Neural-network predictions for real and hypothetical materials (not simulated directly)

compound; symmetry; case; method; IP [eV]
(10-10)-oriented Na2Ni2Hf2O7 surface; P-31m; -; ML-r2SCAN; 4.71
(001)-oriented SnS2 surface; P21/c; -; ML-r²SCAN+rVV10; 6.84
Mg2Sn2SbP3; C2; (30-1) surface; ML-r²SCAN+rVV10; 5.23
(001)-oriented Cu2TaO4 surface; P-1; -; ML-r²SCAN+rVV10; 5.55
(001)-oriented K12Sr3In2As13 surface; Pmm2; -; ML-r²SCAN+rVV10; 1.90
(001)-oriented RaTeO3 surface; P21/m; -; ML-r²SCAN+rVV10; 5.26
(110)-oriented MgGa2O4 surface; Pnma; -; ML-r2SCAN; 6.87
LiBa3TaO6; R-3c; (10-14) surface; ML-r²SCAN+U; 3.61
(101)-oriented Rb3Hf2Sc6Tl3S16 surface; P-1; -; ML-r²SCAN+rVV10; 4.90
(010)-oriented Al7AsN8 surface; Cmc21; -; ML-r²SCAN+rVV10; 5.49
Cs2BiCu3S4; P213; (210) surface; ML-r2SCAN; 3.81
Sr3Ca2Te6; R-3c; (01-12) surface; ML-r2SCAN; 4.40
(001)-oriented Ba2Pa2O7 surface; P21; -; ML-r2SCAN; 4.42
SrCa2N2; Ibca; (111) surface; ML-r²SCAN+U; 2.15
(101)-oriented PbAs2 surface; P43212; -; ML-r2SCAN; 4.64
(143)-oriented Mg2H2O surface; Ibam; -; ML-r2SCAN; 5.31